Q: What does ML-r2SCAN give for tetragonal Y2TiGe2 in No. 127?
A: The dip position in the reflection spectrum is 558 nm.

Task: estimate the ML-r²SCAN with spin–orbit coupling result for tetragonal Ta7TlN9O2F5 in No. 119.
Answer: spin-splitting energy ΔE (VB) 0.99 meV

Task: estimate the ML-r2SCAN result for Th2Pt2Pd in P4/mbm.
Answer: cohesive energy per atom 6.62 eV atom⁻¹

Q: What does ML-r2SCAN give for orthorhombic Y3ZrS4 in No. 65?
A: The elastic stiffness constant C13 is 82 GPa.

Q: What does ML-r2SCAN give for Ca3TiNbCu in R3m?
A: The largest local moment is 0.378 Bohr magnetons.

Q: What does ML-r2SCAN give for monoclinic LiSiF5 in No. 15?
A: The lower limit of lattice thermal conductivity is 1.21 W m-1 K-1.

Q: What does ML-r²SCAN+U give for triclinic Sr2Ti2FeCoO8 in No. 2?
A: The elastic stiffness constant C44 is 61.1 GPa.

Q: What does ML-r2SCAN give for triclinic BaSr2Hf4Mg3Si8O30 in No. 1?
A: The Young's modulus E is 145 GPa.

Q: What does ML-r2SCAN give for hexagonal Ti3Zr3IrSb2 in No. 189?
A: The shear wave velocity is 2.89 km s⁻¹.

Q: What does ML-r²SCAN+rVV10 give for monoclinic Na2SiTe3 in No. 14?
A: The VB1–VB2 splitting is 0.004 eV.

Task: estimate the ML-r2SCAN result for rhombohedral Cr3S2 in No. 167.
Answer: visible light transmittance of a 10 nm film 33.2 %

Q: What does ML-r²SCAN+U give for triclinic Ag6CuB4O10 in No. 2?
A: The Curie-Weiss temperature θ_CW is -5 K.

Task: estimate the ML-r²SCAN+U result for the (100) surface of UO(PO4) in Pna21.
Answer: estimated surface band gap 1.55 eV

Q: What does ML-r²SCAN+rVV10 give for cubic YZnBi in No. 216?
A: The absorptive part of the interband relative permittivity at 5 eV is 8.6.

Task: estimate the ML-r2SCAN result for monoclinic Tb2Ga3Si2 in No. 12.
Answer: ρ_0λ along the best axis 16.7 ×10⁻¹⁶ Ω m²

Q: What does ML-r²SCAN+U give for monoclinic Co3(NbO4)2 in No. 14?
A: The energy separation to the next conduction band of the same spin is 0.01 eV.

Q: What does ML-r2SCAN give for cubic MnRhCoAl in No. 216?
A: The reflectance at the dip is 47.9 %.

Q: What does ML-r²SCAN+rVV10 give for Sr2IrAs in Amm2?
A: The free-carrier plasma energy without interband screening is 2.10 eV.

Q: What does ML-r²SCAN+U give for trigonal CuMnIO6 in No. 163?
A: The ab-plane hole mass is 3.9 m₀.

Task: estimate the ML-r²SCAN+U result for rhombohedral ZnNiTi2O6 in No. 160.
Answer: estimated smallest direct band-gap energy E_g,dir 3.05 eV

Task: estimate the ML-r2SCAN result for CaPd2Au3 in P6/mmm.
Answer: σ_abs/V for a small spherical nanoparticle in water at λ = 700–1350 nm 6.18 μm²/μm³

Q: What does ML-r²SCAN and HSE06 give for orthorhombic NaSr3SiS3 in No. 50?
A: The phonon contribution to the static permittivity is 6.1.

Q: What does ML-HSE06 give for Bi2TeSeS in Cm?
A: The estimated smallest direct band-gap energy E_g,dir is 1.03 eV.

Q: What does ML-r2SCAN give for rhombohedral Sm6Sc3Cr6Ge2C9 in No. 146?
A: The Fermi-level DOS including spin-orbit effects is 0.349 per eV per atom.

Q: What does ML-r2SCAN give for orthorhombic Mg8TiZnGa6 in No. 47 (remark: probably metallic, and in good metals electrons carry most of the heat)?
A: The lower limit of lattice thermal conductivity is 0.84 W m-1 K-1.

Q: What does ML-r2SCAN give for triclinic FrCs2U3Br3O9 in No. 2?
A: The elastic stiffness constant C44 is 13.4 GPa.

Task: estimate the ML-r2SCAN result for monoclinic Na4InSbO6 in No. 5 (temp. 300 K).
Answer: percentage contribution of tunneling to thermal conductivity 6.7

Task: estimate the ML-r²SCAN+rVV10 with HSE06 band edges result for tetragonal Ba2PbO4(001) on a tetragonal K2PtCl4(111) substrate.
Answer: E_c(film) - E_c(substrate) 0.37 eV

Task: estimate the ML-r²SCAN+rVV10 result for triclinic Si4SeS3 in No. 2.
Answer: zero-point energy 47.0 meV per atom

Task: estimate the ML-r2SCAN result for KGeH3 in P21/m.
Answer: CB1–CB2 separation 0.45 eV

Task: estimate the ML-r²SCAN+rVV10 result for RbCoGe3Se12S2 in P3m1.
Answer: estimated logarithmic volume derivative of the minimum direct bandgap 0.69 eV

Q: What does ML-r²SCAN and r²SCAN+rVV10 give for Ge3As2P in C2/m?
A: The highest longitudinal-optic (LO) polar mode frequency is 353 cm⁻¹.